# Neural-network predictions for known or invented materials

[ML-r2SCAN meta-GGA] tetragonal SnPd6Sc (space group P4/mmm): imaginary dielectric function ε_2(633 nm) = 31
[ML-r2SCAN+rVV10] cubic W2Y2Sc (space group I-43m): imaginary dielectric function ε_2(633 nm) = 21
[ML-r2SCAN+rVV10] Ba2RhGe (space group R3m): imaginary dielectric function ε_2(633 nm) = 10
[ML-r2SCAN meta-GGA] orthorhombic Cr2Mg2Ti3Si4 (space group Immm): imaginary dielectric function ε_2(633 nm) = 22
[ML-r2SCAN meta-GGA] tetragonal GaCoHf2 (space group P4/mmm): imaginary dielectric function ε_2(633 nm) = 23
[ML-r2SCAN+rVV10] monoclinic Rh3PtAs8 (space group C2/m): imaginary dielectric function ε_2(633 nm) = 19
[ML-r2SCAN meta-GGA] cubic Au4NdGe12 (space group Im-3): imaginary dielectric function ε_2(633 nm) = 33
[ML-r2SCAN meta-GGA] Ba2PdCa (space group Fm-3m): imaginary dielectric function ε_2(633 nm) = 8
[ML-r2SCAN meta-GGA] Y2FeIn3 (space group R-3m): imaginary dielectric function ε_2(633 nm) = 16
[ML-r2SCAN meta-GGA] tetragonal RhGa4La7Ca2N3 (space group P-4m2): imaginary dielectric function ε_2(633 nm) = 17
[ML-r2SCAN meta-GGA] tetragonal Ni2BaP4: imaginary dielectric function ε_2(633 nm) = 12
[ML-r2SCAN meta-GGA] triclinic Rh15Pd2Ag2Cr9Y5 (space group P1): imaginary dielectric function ε_2(633 nm) = 25